Surrogate-model predictions

Mg3Nb6O11(0001) [P-3m1]/GdNbO4(110) [C2/c] by ML-predicted r2SCAN+rVV10 => ideal work of separation 2 J m⁻²